Surrogate-model predictions

| crystal | case | method | remark | result |
|---|---|---|---|---|
| ferroelectric orthorhombic HfO2 | single N interstitial with substitutional Ni on the Hf site as its nearest neighbour | ML-HSE06 | shallow levels aren't counted | ε(0/-1) measured down from the conduction band edge 3.52 eV |
| 4H-SiC | vacancy-mediated O_Si (V_Si partner) carrying total charge +2 | ML-r2SCAN | - | diffusion barrier 5.88 eV |
| α-Al2O3 | nearest-neighbour configuration of the Cl-on-O substitution and Sn occupying one Al site | ML-estimated HSE06 | shallow levels aren't counted | 0/-2 level, VBM-referenced 7.75 eV |
| wurtzite GaN | interstitial Cr next to interstitial Ga | ML-estimated HSE06 | - | fixed-charge binding energy for Cr_i(+2) + Ga_i(+3) → Cr_i–Ga_i(+5) -1.76 eV |